These notes report only estimates from a machine-learned model of what the named methods would give, not calculations or measurements. Some random noise has been added.

When Mg(0001) in contact with LaB6(111) (calcium hexaboride structure) across an interface containing 4.2e14 O atoms per square centimetre (remark: not checked against measurements) is treated with ML-estimated r2SCAN, the relaxed separation energy per unit area is 0.5 J/m².
For the segregation energy (minimum dopant energy over interface sites minus its energy within the semiconductor) for one Mn atom in an interstitial position at the interface of Si(111) with an overlayer of Lu (remark: an idealized interface), the ML-estimated r2SCAN value is about -2.01 eV.
Note that the ML-estimated r2SCAN segregation energy per dopant atom for the Zr interstitial at the junction of Ta2B and Si(110) (remark: an idealized interface) is -2.4 eV.
The ML-estimated HSE06 prediction for the binding energy (cost of moving the two defects far apart, all species neutral) of the Mn_B substitutional defect with the S_As substitutional defect as its nearest neighbour in BAs (F-43m) is 1.3 eV.
ML-estimated HSE06 pair binding strength (energy by which the neutral pair lies below its separate neutral constituents) for the Ba-on-Cu substitution with an extra N atom between lattice sites as its nearest neighbour in Cu2O: 2.0 eV.
Going by ML-estimated HSE06, the binding energy (drop in energy from two distant neutral defects to one neutral pair) for an adsorbed S atom paired with Li on the Mo sublattice at nearest-neighbour distance in monolayer MoS2 should be 1.26 eV.
The solute segregation energy (energy with the dopant at its preferred interface site less that with it in the semiconductor) obtained with ML-estimated r2SCAN for the Co/Ge(110) heterointerface hosting B occupying one Ge site (remark: an idealized interface) is -0.9 eV.
ML-estimated HSE06 defect-pair binding energy (all species neutral, positive for attraction) for β-Si3N4 with Ca occupying one Si site sitting right next to substitutional O on the N site: about 5.92 eV.
We report the ML-estimated r2SCAN+rVV10 relaxed separation work (lower of the values for leaving the impurity on the film or on the substrate) for the Co(0001)/TiC(110) (rock salt structure) interface after the addition of 7.6e14 atoms/cm² of O (remark: this method has passed no lab check, and failed one on pairs that react) as about 2.12 J/m².
The ML-estimated HSE06 number for the binding energy of the first-neighbour pair formed by the Pd-on-Si substitution and an extra Nb atom between lattice sites in SiGe, ordered as zinc blende (the real alloy is random) (remark: all defects neutral) is about 1.9 eV.
What does ML-estimated r2SCAN give for the work of separation of the Cu3Au(111)-on-Al-ended 211 MAX-type Ti2AlN(0001) interface carrying 8.1 N atoms per square nanometre (remark: not checked against measurements)? about 1.42 J/m2.
